Surrogate-model predictions for real and hypothetical materials.

We ran ML-r2SCAN+rVV10 on the HfSiS–single-layer WSSe (Se side down) interface and found that its unrelaxed work of separation W_sep is 0.30 J/m^2. When the scandium(0001)/Ca-terminated orthorhombic perovskite-structured calcium zirconate (010) interface is calculated with ML-r2SCAN+rVV10 with HSE06 band edges, the Schottky barrier height for electrons is 0.69 eV. We ran ML-r²SCAN on Ca2PaCu2Ag8Sn (P-1) and found that its G is 25.9 GPa. We ran an ML model of the study of a defect (r2SCAN, against HSE06's band edges) on the point defect N_Se in CsLuGeSe3 (P21/m) (remark: further charges may be stable) and found that its formation energy of the defect with the Fermi level at mid-gap, under growth conditions that favour it is 1.75 eV.